Machine-learning estimates, not calculations

monoclinic hafnia [P21/c, #14], complex formed by fluorine at the oxygen position and molybdenum at the hafnium position | ML-predicted HSE (remark: shallow levels aren't counted) | (0/+1) level relative to the valence band maximum: 4.18 eV
c-silicon, complex formed by substitutional boron and beryllium in an interstitial position | ML-estimated HSE (remark: shallow levels aren't counted) | (0/+1) level relative to the valence band maximum: 0.95 eV
zinc-blende SiGe, complex formed by oxygen at the germanium position and phosphorus at the germanium position, an ordered alloy | estimated HSE (remark: shallow levels aren't counted) | (−1/+1) level relative to the valence band maximum: 0.77 eV
bixbyite In2O3 [Ia-3], In on O's site next to interstitial Li | estimated HSE (remark: shallow levels aren't counted) | (0/+2) level relative to the valence band maximum: 1.84 eV
alpha-quartz silicon dioxide [P3221, #154], complex formed by nitrogen at the oxygen position and carbon in an interstitial position | surrogate HSE (remark: shallow levels aren't counted) | (+1/+2) level relative to the valence band maximum: 0.64 eV
rutile titania, complex formed by chlorine at the oxygen position and gallium at the oxygen position | surrogate HSE (remark: shallow levels aren't counted) | (+6/+8) level relative to the valence band maximum: 0.23 eV
β-Ga2O3 [C2/m], S on O's site next to interstitial Co | ML-predicted HSE (remark: shallow levels aren't counted) | (+2/+4) level relative to the valence band maximum: 1.07 eV
hexagonal boron nitride, complex formed by bromine at the nitrogen position and silicon at the nitrogen position | ML-HSE (remark: shallow levels aren't counted) | (+1/+2) level relative to the valence band maximum: 1 eV
cubic scandia [Ia-3, #206], complex formed by nitrogen at the oxygen position and iron in an interstitial position | ML-HSE (remark: shallow levels aren't counted) | (+5/+7) level relative to the valence band maximum: 0.62 eV
HfZrO4 [Pc], Ca on Zr's site next to Hf on Zr's site, an ordered alloy | ML-estimated HSE (remark: shallow levels aren't counted) | (−2/0) level relative to the valence band maximum: 1.18 eV
CuAu-I ordered GaInAs2 [P-4m2, #115], complex formed by silver at the indium position and nitrogen in an interstitial position, an ordered alloy | surrogate HSE (remark: shallow levels aren't counted) | (−1/0) level relative to the valence band maximum: 0.13 eV
monoclinic ZrO2 [P21/c], Ba on Zr's site next to C on Zr's site | ML-predicted HSE (remark: shallow levels aren't counted) | (−2/0) level relative to the valence band maximum: 1.94 eV